Approximate values from a learned model for possibly hypothetical materials (not simulated directly):

When melt-quenched amorphous Fe$_{68}$Nb$_{22}$B$_{10}$ (at.%) is calculated with ML-r2SCAN (remark: a learned potential made the glass), the mean coordination number ⟨r⟩ is 12.3.
We ran ML-r2SCAN+rVV10 on glassy Ge$_{57}$Te$_{24}$Se$_{19}$ (at.%) (remark: a learned potential made the glass) and found that its mean coordination number ⟨r⟩ is 3.1.
When glassy Ge$_7$Si$_{45}$Te$_{48}$ (at.%) is calculated with ML-r2SCAN+rVV10 (remark: a learned potential made the glass), the mean coordination number ⟨r⟩ is 3.0.
When glassy In$_5$Si$_{11}$Te$_{84}$ (at.%) is calculated with ML-r2SCAN+rVV10 (remark: a learned potential made the glass), the mean coordination number ⟨r⟩ is 2.5.
We ran ML-r2SCAN+rVV10 on glassy As$_{46}$Sb$_{30}$Se$_{24}$ (at.%) (remark: a learned potential made the glass) and found that its mean coordination number ⟨r⟩ is 2.8.
When amorphous As37Se63 is calculated with ML-r2SCAN+rVV10 (remark: a learned potential made the glass), the mean coordination number ⟨r⟩ is 2.4.
When amorphous Co at 2.554 g/cm³ is calculated with ML-r2SCAN+rVV10 (remark: a learned potential made the glass; the potential biases the coordination), the mean coordination number ⟨r⟩ is 9.8.
When glassy Ge$_{25}$Se$_{38}$S$_{37}$ (at.%) is calculated with ML-r2SCAN+rVV10 (remark: a learned potential made the glass), the mean coordination number ⟨r⟩ is 2.5.
We ran ML-r2SCAN+rVV10 on glassy W$_{33}$B$_{12}$Se$_{55}$ (at.%) (remark: a learned potential made the glass) and found that its mean coordination number ⟨r⟩ is 5.5.
We ran ML-r2SCAN+rVV10 on glassy Ge$_{34}$As$_{37}$Te$_{29}$ (at.%) (remark: a learned potential made the glass) and found that its mean coordination number ⟨r⟩ is 3.1.
When glassy Si$_{62}$B$_{34}$O$_4$ (at.%, ρ = 2.504 g/cm³) is calculated with ML-r2SCAN+rVV10 (remark: a learned potential made the glass; the potential biases the coordination), the mean coordination number ⟨r⟩ is 4.4.
We ran ML-r2SCAN on melt-quenched amorphous Fe$_{83}$Si$_{17}$ (at.%) (remark: a learned potential made the glass) and found that its mean coordination number ⟨r⟩ is 12.6.
We ran ML-r2SCAN+rVV10 on glassy Ta$_{56}$Fe$_{24}$C$_{13}$H$_7$ (at.%, ρ = 2.253 g/cm³) (remark: a learned potential made the glass; the potential biases the coordination) and found that its mean coordination number ⟨r⟩ is 8.9.
When melt-quenched amorphous Co$_{61}$Al$_{22}$Ta$_{17}$ (at.%) is calculated with ML-r2SCAN (remark: a learned potential made the glass), the mean coordination number ⟨r⟩ is 12.5.
We ran ML-r2SCAN+rVV10 on amorphous B15Ge19Te66 (remark: a learned potential made the glass) and found that its mean coordination number ⟨r⟩ is 2.9.
When glassy Ga$_{16}$As$_{48}$Se$_{36}$ (at.%) is calculated with ML-r2SCAN+rVV10 (remark: a learned potential made the glass), the mean coordination number ⟨r⟩ is 2.9.
We ran ML-r2SCAN+rVV10 on glassy Ge$_{24}$Si$_{48}$Se$_{28}$ (at.%) (remark: a learned potential made the glass) and found that its mean coordination number ⟨r⟩ is 3.5.
We ran ML-r2SCAN+rVV10 on glassy Ge$_{57}$P$_{17}$Te$_{26}$ (at.%) (remark: a learned potential made the glass) and found that its mean coordination number ⟨r⟩ is 3.3.
We ran ML-r2SCAN+rVV10 on glassy Ge$_{36}$Si$_{55}$Se$_9$ (at.%) (remark: a learned potential made the glass) and found that its mean coordination number ⟨r⟩ is 4.2.
We ran ML-r2SCAN+rVV10 on amorphous Ge52As10S30Te8 (remark: a learned potential made the glass) and found that its mean coordination number ⟨r⟩ is 3.1.
We ran ML-r2SCAN on melt-quenched amorphous Fe$_{64}$Co$_{11}$B$_{25}$ (at.%) (remark: a learned potential made the glass) and found that its mean coordination number ⟨r⟩ is 12.1.
We ran ML-r2SCAN+rVV10 on glassy In$_{10}$Sb$_{38}$Se$_{52}$ (at.%) (remark: a learned potential made the glass) and found that its mean coordination number ⟨r⟩ is 2.9.
We ran ML-r2SCAN+rVV10 on glassy Y$_{84}$H$_{16}$ (at.%, ρ = 2.281 g/cm³) (remark: a learned potential made the glass; the potential biases the coordination) and found that its mean coordination number ⟨r⟩ is 8.6.
When glassy Ta$_{29}$B$_{52}$C$_{19}$ (at.%, ρ = 2.033 g/cm³) is calculated with ML-r2SCAN+rVV10 (remark: a learned potential made the glass; the potential biases the coordination), the mean coordination number ⟨r⟩ is 5.6.
We ran ML-r2SCAN+rVV10 on melt-quenched amorphous Sn$_{42}$Hf$_{20}$Ge$_{38}$ (at.%) (remark: a learned potential made the glass) and found that its mean coordination number ⟨r⟩ is 6.7.
When glassy Fe$_{43}$Ni$_{23}$N$_{20}$H$_{14}$ (at.%, ρ = 2.388 g/cm³) is calculated with ML-r2SCAN+rVV10 (remark: a learned potential made the glass; the potential biases the coordination), the mean coordination number ⟨r⟩ is 7.8.
We ran ML-r2SCAN+rVV10 on glassy Si$_{62}$H$_{30}$C$_8$ (ρ = 2.148 g/cm³) (remark: a learned potential made the glass; the potential biases the coordination) and found that its mean coordination number ⟨r⟩ is 4.0.
We ran ML-r2SCAN+rVV10 on glassy Ge$_{11}$Si$_{89}$ (at.%) (remark: a learned potential made the glass) and found that its mean coordination number ⟨r⟩ is 5.7.
When amorphous N47Si48O5 at 2.878 g/cm³ is calculated with ML-r2SCAN+rVV10 (remark: a learned potential made the glass; the potential biases the coordination), the mean coordination number ⟨r⟩ is 3.4.
When melt-quenched amorphous Ni$_{44}$Mo$_{31}$Nb$_{25}$ (at.%) is calculated with ML-r2SCAN (remark: a learned potential made the glass), the mean coordination number ⟨r⟩ is 12.4.
When glassy Zr$_{83}$Te$_6$S$_{11}$ (at.%) is calculated with ML-r2SCAN+rVV10 (remark: a learned potential made the glass), the mean coordination number ⟨r⟩ is 11.4.
When glassy Hf$_{90}$H$_{10}$ (at.%, ρ = 1.827 g/cm³) is calculated with ML-r2SCAN+rVV10 (remark: a learned potential made the glass; the potential biases the coordination), the mean coordination number ⟨r⟩ is 8.6.